Estimated by a model fitted to DFT

ML-r2SCAN+rVV10 gives CaBr$_2$(010) grown on Ba$_2$CaWO$_6$(110) a work of separation of 0.5 J/m2.

ML-r2SCAN+rVV10 gives Pm-3m Ca3PN(110) on Pm-3m CsPbBr3(110) a work of separation of 0.64 J/m2.

ML-r2SCAN+rVV10 predicts that HfW$_2$(111) grown on Sr$_4$As$_2$O(101) (remark: this method failed a lab check: work of separation) has a work of separation of 2.01 J/m2.

ML-r2SCAN+rVV10 gives the Al$_3$Sc(111)/Mo$_2$N(101) interface (remark: this method has passed no lab check, and failed one on pairs that react) a work of separation of 3.22 J/m2.